Estimates, from a fitted model

# ML-estimated lattice constant a [Å]; ML-estimated thermal expansion coefficient [ppm/K]; ML-estimated bulk modulus [GPa]; ML-estimated Debye temperature θ_D [kelvin]
KTi6Cu5Se27 (P31c), 8.1, 16.7, 34.1, 213
CoBi0.15Ga1.85Te4 (R-3m), 7.1, 12.4, 35.2, 190
Na2Nb2Ni6As2O17 (P-3m1), 6.20, 11.4, 113, 485
NaNi2O0.1S1.9 (I4/mmm), 3.78, 24.4, 58, 302
LiMnCrO4 (Fd-3m), 8.4, 12.1, 118, 543
Nb0.75Ti0.25S2 (P-3m1), 3.74, 13.2, 57, 317
Ni0.1S0.9 (Fm-3m), 9.6, 22.8, 14.6, 222
C5FeHfMnTaV (Fm-3m), 4.33, 8.2, 255, 533